Task: estimate the ML-r²SCAN result for Ti2MnW2C5 in P4/mmm, tetragonal.
Answer: estimated band-gap energy 0.00 eV

Q: What does ML-r2SCAN and r2SCAN+rVV10 give for Ba2YScS5 in Cmc2_1, orthorhombic?
A: The static dielectric constant κ is 14.2.

Task: estimate the ML-HSE06 + SOC result for the InP/GaAsSb (Sb content 18.75%) interface, (001) orientation, at the in-plane lattice constant of InP (remark: this method failed a lab check).
Answer: conduction band offset (second layer relative to the first layer) -0.09 eV

Q: What does ML-HSE06 give for La2TbPr6ClO12F2 in P4/mmm, tetragonal?
A: The optical dielectric constant is 3.74.